1. ZrBa2F8 in C2/m: ML-r²SCAN+rVV10 estimated least direct gap 6.64 eV